Machine-learning estimates, not calculations

CsBr(110) with a SrBiO3(010) overlayer by ML-predicted r2SCAN+rVV10 => work of separation 0.54 J/m²
P6/mmm MgB2(10-11) on R-3m CuAlO2(11-20) by ML-predicted r2SCAN+rVV10 (remark: this method failed a lab check: work of separation) => work of separation 1.26 J/m²
P-3m1 CaMg2As2(10-11) on R-3m MgAl2Se4(0001) by ML-predicted r2SCAN+rVV10 => work of separation 0.25 J/m²
CoGa3(111) with a Bi(0001) overlayer by ML-predicted r2SCAN+rVV10 => work of separation 0.82 J/m²
trigonal La2O3(01-11) with an orthorhombic BiVO4(010) overlayer by ML-predicted r2SCAN+rVV10 => work of separation 1.08 J/m²
rhombohedral LaAlO3(11-20) with a Ra(100) overlayer by ML-predicted r2SCAN+rVV10 (remark: this method failed a lab check: work of separation) => work of separation 0.74 J/m²
RbDyS2(0001) with a ZnSe(110) overlayer by ML-predicted r2SCAN+rVV10 => work of separation 0.18 J/m²
Sc(0001) coating on C49-type TiSi2(001) by ML-predicted r2SCAN+rVV10 (remark: this method has passed no lab check, and failed one on pairs that react) => work of separation 3.53 J/m²
CaCrO4(100) with a ZnSnSb2(101) overlayer by ML-predicted r2SCAN+rVV10 => work of separation 0.53 J/m²
Pm-3m TbZn(110) on Fm-3m InTe(110) by ML-predicted r2SCAN+rVV10 => work of separation 1.79 J/m²
LaRh2(111) with a CoSn2(100) overlayer by ML-predicted r2SCAN+rVV10 => work of separation 2.45 J/m²
C2/m NbAs2(001) on P42/mnm MoO2(100) by ML-predicted r2SCAN+rVV10 => work of separation 2.1 J/m²
RuAl(111) with a monoclinic MoO2(010) overlayer by ML-predicted r2SCAN+rVV10 => work of separation 2.45 J/m²
SnF3(100) with a NiB(010) overlayer by ML-predicted r2SCAN+rVV10 (remark: this method failed a lab check: work of separation) => work of separation 0.48 J/m²
NaHF2(11-20) with a PbTe(111) overlayer by ML-predicted r2SCAN+rVV10 => work of separation 0.23 J/m²
KAuO2(001) with a BaZnOS(110) overlayer by ML-predicted r2SCAN+rVV10 => work of separation 0.49 J/m²
Pnnm FeAs2(010) on Ima2 Ca2Al2O5(010) by ML-predicted r2SCAN+rVV10 => work of separation 1.06 J/m²
CoSi2(111) with a Nb3B4(101) overlayer by ML-predicted r2SCAN+rVV10 => work of separation 3.68 J/m²
PtS(101) with a Pd(110) overlayer by ML-predicted r2SCAN+rVV10 (remark: this method failed a lab check: work of separation) => work of separation 2.24 J/m²
Fd-3m ZnCr2O4(110) on F-43m NdPdBi(110) by ML-predicted r2SCAN+rVV10 => work of separation 2.04 J/m²
NbTe4(100) with a NdSe(100) overlayer by ML-predicted r2SCAN+rVV10 => work of separation 1.06 J/m²
P63/mmc Dy(0001) on P4/mmm TiAl(001) by ML-predicted r2SCAN+rVV10 => work of separation 3.13 J/m²
Im-3m Li(110) on I-42d ZnCN2(110) by ML-predicted r2SCAN+rVV10 (remark: this method failed a lab check: work of separation) => work of separation 1.18 J/m²
NaMgF3(001) with a Ti(0001) overlayer by ML-predicted r2SCAN+rVV10 (remark: this method failed a lab check: work of separation) => work of separation 1.12 J/m²
BaZrO3(100) with a FeNi(100) overlayer by ML-predicted r2SCAN+rVV10 (remark: this method failed a lab check: work of separation) => work of separation 1.47 J/m²
AgYTe2(100) with an Al(110) overlayer by ML-predicted r2SCAN+rVV10 (remark: this method failed a lab check: work of separation) => work of separation 0.93 J/m²
TaIr3(100) with an InTe(111) overlayer by ML-predicted r2SCAN+rVV10 => work of separation 2.53 J/m²
Ti3Al(0001) with a Ta2Ni(110) overlayer by ML-predicted r2SCAN+rVV10 => work of separation 5 J/m²
LaCu2(0001) with a Ti6O(0001) overlayer by ML-predicted r2SCAN+rVV10 => work of separation 3.63 J/m²
Fdd2 Au2O3(110) on I-42d CdGeAs2(110) by ML-predicted r2SCAN+rVV10 => work of separation 2.88 J/m²
SiO2(100) (P41212) with a LaH2(110) overlayer by ML-predicted r2SCAN+rVV10 (remark: this method failed a lab check: work of separation) => work of separation 2.6 J/m²
Mo3Ga(100) with a Ru(0001) overlayer by ML-predicted r2SCAN+rVV10 => work of separation 4.94 J/m²